Estimated by a model fitted to DFT

CsCl-type YAg(100) on top of cubic V3Sb(100)
functional: estimated r2SCAN+rVV10
work of interfacial separation: 3.2 J/m^2

cubic TiRu(111) on top of cubic FeNi3(111)
functional: estimated r2SCAN+rVV10
work of interfacial separation: 4.3 J/m^2

body-centered cubic Nb(110) on top of ζ-Fe2N-type W2C(111)
functional: estimated r2SCAN+rVV10
work of interfacial separation: 4.7 J/m^2

L12 ScRh3(110) on top of rhombohedral RbLaS2(10-11)
functional: estimated r2SCAN+rVV10
remark: this method failed a lab check: work of separation
work of interfacial separation: 1.2 J/m^2

CrB-type TaB(010) on top of orthorhombic NiSi(011)
functional: estimated r2SCAN+rVV10
work of interfacial separation: 4.6 J/m^2

Fd-3m HfMo2(111) on Fm-3m YB12(111)
functional: estimated r2SCAN+rVV10
work of interfacial separation: 8.1 J/m^2

cubic ZrIr3(111) on top of orthorhombic Al2TiO5(010)
functional: estimated r2SCAN+rVV10
remark: this method failed a lab check: work of separation
work of interfacial separation: 1.5 J/m^2

cubic HfN(100) on top of cubic Si(111)
functional: estimated r2SCAN+rVV10
remark: this method failed a lab check: work of separation
work of interfacial separation: 2.5 J/m^2

Sc(0001) on NaCl(001) (rock salt structure)
functional: estimated r2SCAN+rVV10
remark: this method failed a lab check: a work of adhesion's change between two substrates
work of separation (WoS): 0.5 J/m^2

hexagonal Zr3Al3C5(0001) on top of cubic CdSe(110)
functional: estimated r2SCAN+rVV10
remark: this method failed a lab check: work of separation
work of interfacial separation: 1.3 J/m^2

orthorhombic Bi2TeO6(110) on top of cubic RbF(100)
functional: estimated r2SCAN+rVV10
work of interfacial separation: 0.5 J/m^2

body-centered cubic Nb(110) on top of orthorhombic Ca2SnO4(101)
functional: estimated r2SCAN+rVV10
remark: this method failed a lab check: work of separation
work of interfacial separation: 2.2 J/m^2

monoclinic LaTaO4(100) on top of rhombohedral KNdTe2(10-14)
functional: estimated r2SCAN+rVV10
work of interfacial separation: 0.7 J/m^2

orthorhombic InI(010) on top of rhombohedral CaCN2(01-12)
functional: estimated r2SCAN+rVV10
work of interfacial separation: 0.3 J/m^2

B2 PrHg(110) on top of rock-salt NbN(100)
functional: estimated r2SCAN+rVV10
work of interfacial separation: 1.8 J/m^2

tetragonal MoSi2(001) on top of α-Ga(100)
functional: estimated r2SCAN+rVV10
work of interfacial separation: 1.8 J/m^2

Fm-3m Au(110) on P4/mmm MnPt(110)
functional: estimated r2SCAN+rVV10
work of interfacial separation: 3 J/m^2

cubic Si(110) on top of orthorhombic Sr2Ta2O7(010)
functional: estimated r2SCAN+rVV10
work of interfacial separation: 1 J/m^2

Cmcm ZrSi2(021) on Pm-3m MgAu(100)
functional: estimated r2SCAN+rVV10
work of interfacial separation: 2.1 J/m^2

P-3m1 TiTe2(0001) on Pmmn TaNi3(100)
functional: estimated r2SCAN+rVV10
work of interfacial separation: 1.7 J/m^2

P3121 AlPO4(0001) on R-3 ZnGeO3(0001)
functional: estimated r2SCAN+rVV10
work of interfacial separation: 1.9 J/m^2

Ba(110) coating on Ti-terminated TiB2(0001)
functional: estimated r2SCAN+rVV10
remark: this method has passed no lab check, and failed one on pairs that react
work of separation (WoS): 2 J/m^2

P21 HfZrO4(102) [ferroelectric hafnia (210)] on R-3m BaTiF6(01-12)
functional: estimated r2SCAN+rVV10
work of interfacial separation: 0.9 J/m^2

W5Si3-type V5Si3(101) on top of MgCu2-type YPt2(111)
functional: estimated r2SCAN+rVV10
work of interfacial separation: 4 J/m^2